Learned estimates of DFT results for known or invented materials (not first-principles results):

[ML-r²SCAN and HSE06] Y3CrWO6Se3 [P63/m]: high-frequency dielectric constant ε∞ = 6.55
[ML-r²SCAN+rVV10] cubic AlP (110)/orthorhombic PbZrO₃ (100) interface (remark: this method failed a lab check): work of separation per unit area = 0.85 J m⁻²